Estimates, from a fitted model

For each compound: ML-estimated lattice parameter c [nm]; ML-estimated highest phonon frequency [wavenumbers]
Sm2Si3Rh (P6/mmm): 0.4715, 413
AgFe(CS$_{3}$)$_{2}$ (#148): 1.689, 1036
HoInO2 (P4/nmm): 1.301, 541
CsSmTe$_{2}$ (#166): 2.788, 140
Sr$_{2.9}$Cu$_{0.1}$MgPtO$_{6}$ (#167): 1.242, 640
Cu0.02Mg2.98Sb2 (P-3m1): 0.733, 249
Co$_{0.7}$Pt$_{1.3}$ (#123): 0.623, 224
HoTa$_{6}$Sn$_{6}$ (#191): 0.992, 264
K$_{3}$LiS$_{2}$O$_{8}$ (#164): 0.798, 1180
CeV$_{2}$Fe$_{10}$ (#139): 0.509, 345
LaWAsO (P4/nmm): 0.927, 470
Si$_{3}$Bi$_{2}$H$_{6}$O$_{12}$ (#161): 1.234, 2367
F4Li2Ni (I4/mmm): 0.970, 599
V$_{0.79}$Ta$_{0.21}$B$_{2}$ (#191): 0.3656, 937
KCdSb (#194): 0.908, 159
Ca$_{26}$Bi$_{9}$Ru$_{8}$ (#127): 0.868, 232